Estimates, from a fitted model

Columns: ML-estimated heat of formation [eV per atom]; ML-estimated thermal conductivity [W/(cm K)]
Ca3K8O20Pb2Se3, -1.8 0.0125
gadolinium disilicide, -0.61 0.240
Cr1 O2 Si1, -2.1 0.151
Al5 V2, -0.26 0.098
Cd2 Cl3 Cs3 I4, -1.5 0.00368
Ho3 Pr1 Se6, -2.1 0.0108
Bi3 Pd1, -0.17 0.109
Nd5 Sc24, -0.11 0.108